# Approximate values from a learned model for possibly hypothetical materials (not first-principles results)

Q: What does ML-r²SCAN give for Ta11Ti7Si4C6 (Fmmm)?
A: The interband ε2 (1.5 eV) is 27.1.

Q: What does ML-r²SCAN give for CaRh2Zr2 (I4/mmm, tetragonal)?
A: The resistivity times mean free path along best axis is 15.2 ×10⁻¹⁶ Ω m².

Task: estimate the ML-HSE06 + spin-orbit coupling result for the InP0.0625As0.9375–In0.25Al0.25Ga0.5As heterointerface, pseudomorphic on InP(001).
Answer: estimated second layer's gap 1.03 eV

Q: What does ML-r²SCAN give for MgAlGaCo4Cu4 (P1)?
A: The states at Fermi level with spin-orbit coupling is 0.377 per eV per atom.

Task: estimate the ML-r²SCAN result for AuLa2Mn2 (I422, tetragonal).
Answer: size of the spin polarisation at Fermi level 0.7 %

Q: What does ML-r2SCAN+rVV10 give for C4H7ClN2K2O4S (Imma, orthorhombic)?
A: The vibrational free energy (1000 K) is -50 meV/atom.

Q: What does ML-r²SCAN give for LaPd2GeAs (I4mm)?
A: The longitudinal sound speed is 4.54 km/s.

Q: What does ML-r²SCAN give for Al2FNa2 (I4/mmm, tetragonal)?
A: The unscreened plasma energy of free electrons is 3.97 eV.

Task: estimate the ML-r²SCAN result for Cr6Ge6Tb (Amm2, orthorhombic).
Answer: interband ε2 (1.25 eV) 25.7

Task: estimate the ML-r2SCAN+rVV10 result for rhombohedral PrAlO3(01-12) deposited on orthorhombic Zn2SnO4(001) [spinel (100)].
Answer: shortest distance across 1.89 Å

Q: What does ML-r2SCAN+U and HSE06 give for CdCuF6Rb2 (Cmmm, orthorhombic)?
A: The refractive index is 1.517.

Task: estimate the ML-r2SCANh result for Al2BiLaO6 (Imm2, orthorhombic).
Answer: net magnetic moment 0.000 μB/atom